Estimates for ideal, clean interfaces

* fcc Ac(100)/cubic Nb3Ge(100): estimated r2SCAN+rVV10 work of separation per unit area 2.4 J/m²
* rutile RuO2(110)/cubic TbNiSb(110): estimated r2SCAN+rVV10 (remark: this method failed a lab check: work of separation) work of separation per unit area 2.94 J/m²
* Pm-3m ScPd3(100) on C2/m Al2O3(100): estimated r2SCAN+rVV10 (remark: this method failed a lab check: work of separation) work of separation per unit area 1.23 J/m²
* B2 HoRh(100)/cubic InSb(100): estimated r2SCAN+rVV10 (remark: this method failed a lab check: work of separation) work of separation per unit area 2.93 J/m²
* Pt(111) deposited on Ti-terminated 312 MAX-structured Ti3AlC2(0001): estimated r2SCAN+rVV10 (remark: this method has passed no lab check, and failed one on pairs that react) interface separation energy 6.14 J/m²
* P63/mmc Hf(0001) on R-3c Ti2O3(01-12): estimated r2SCAN+rVV10 work of separation per unit area 2.72 J/m²
* NiAl(110) deposited on delafossite-structured PdCoO2(01−12): estimated r2SCAN+rVV10 (remark: this method has passed no lab check, and failed one on pairs that react) interface separation energy 2.38 J/m²
* hexagonal Nb3Se4(10-10)/hexagonal Re(10-11): estimated r2SCAN+rVV10 work of separation per unit area 2.3 J/m²
* cubic HoTl(110)/tetragonal ZnGeP2(100): estimated r2SCAN+rVV10 (remark: this method failed a lab check: work of separation) work of separation per unit area 2.08 J/m²
* tetragonal Y2BiO2(103)/cubic VH2(111): estimated r2SCAN+rVV10 work of separation per unit area 1.18 J/m²
* Fm-3m Pt(110) on P63/mmc Zr(10-10): estimated r2SCAN+rVV10 work of separation per unit area 6.22 J/m²
* cubic CaO(100)/tetragonal Sr2ZnN2(110): estimated r2SCAN+rVV10 work of separation per unit area 0.58 J/m²
* tetragonal TaAs(103)/monoclinic Nb2Se(100): estimated r2SCAN+rVV10 work of separation per unit area 1.61 J/m²
* orthorhombic Co2Si(100)/α2-Ti3Al(10-10): estimated r2SCAN+rVV10 work of separation per unit area 5.32 J/m²
* Ag(111) deposited on rutile-structured MgF2(101): estimated r2SCAN+rVV10 (remark: this method failed a lab check: a work of adhesion's change between two substrates) interface separation energy 0.42 J/m²
* body-centered tetragonal In(001)/cubic Rb2Se(111): estimated r2SCAN+rVV10 (remark: this method failed a lab check: work of separation) work of separation per unit area 0.49 J/m²
* P63/mmc GaS(0001) on Fm-3m SrF2(111): estimated r2SCAN+rVV10 work of separation per unit area 0.23 J/m²
* D022 NbGa3(001)/orthorhombic PdGe(011): estimated r2SCAN+rVV10 work of separation per unit area 2.1 J/m²
* orthorhombic PtO2(010)/cubic MnS(100): estimated r2SCAN+rVV10 work of separation per unit area 1.63 J/m²
* cubic ScF3(110)/orthorhombic Ca3AsN(100): estimated r2SCAN+rVV10 work of separation per unit area 0.66 J/m²
* I4/mcm Pt3Ge(101) on P-1 Mg2V2O7(001): estimated r2SCAN+rVV10 (remark: this method failed a lab check: work of separation) work of separation per unit area 0.93 J/m²
* Pt(111) deposited on rutile-structured OsO2(110): estimated r2SCAN+rVV10 (remark: this method has passed no lab check, and failed one on pairs that react) interface separation energy 1.98 J/m²
* orthorhombic YGe(010)/tetragonal Pb2ZrTiO6(110) [perovskite (100)]: estimated r2SCAN+rVV10 (remark: this method failed a lab check: work of separation) work of separation per unit area 2.76 J/m²
* monoclinic TiO(201)/tetragonal WSi2(110): estimated r2SCAN+rVV10 work of separation per unit area 2.8 J/m²